Approximate values from a learned model for known or invented materials (not simulated directly).

formula & space group & functional & estimated E$_g$ [eV] \\
\hline
Sr$_7$BrClF$_{12}$ & P$\bar{6}$, No. 174 & ML-HSE06 & 7.35 \\